These calculated values have been blurred a little, so none is exact.

Within approximate r²SCAN, the metastable transition level above valence band (+1/0) for Y-site Ge adjacent to Y-site Hf in C-type Y2O3 comes to 2.46 eV.
For PtSe2 on WSi2N4 (remark: this method failed a lab check: barrier for holes), the hole barrier from the lower sheet into the upper expected from approximate r2SCAN+rVV10 with HSE06 band edges is about -0.29 eV.
Our approximate r2SCAN+rVV10 with HSE06 band edges estimate of the electron barrier for Re (0001)/ZnTiO3 (0001) (ilmenite structure) is about 1.56 eV.
Checked the approximate HSE06 metastable transition level above valence band (+1/0) for C on Al's site next to Ti on Al's site in alpha-Al2O3 (R-3c) (remark: C_Al–Ti_Al(0) has rearranged away from the named sites) and got 3.93 eV.
